Predictions of a model fitted to DFT (not calculations).

[ML-r²SCAN] Pd₆Al₅ intermetallic (space group P-1, No. 2): total DOS at the Fermi energy = 0.314 per eV per atom